# ML estimates (not first-principles results)

When MnAu₇ (Fm-3m, cubic) is calculated with ML-r²SCAN, the electrical resistivity times electron MFP is 12 ×10⁻¹⁶ Ω m².
We ran ML-r²SCAN on RuRe₂O₆ (P4₂/mnm, tetragonal) and found that its electrical resistivity times electron MFP is 27 ×10⁻¹⁶ Ω m².
We ran ML-r²SCAN on ZrTi₆Ge₄ (R-3m, rhombohedral) and found that its electrical resistivity times electron MFP is 19 ×10⁻¹⁶ Ω m².
We ran ML-r²SCAN on V2HfZrP4 (P2/m) and found that its electrical resistivity times electron MFP is 23 ×10⁻¹⁶ Ω m².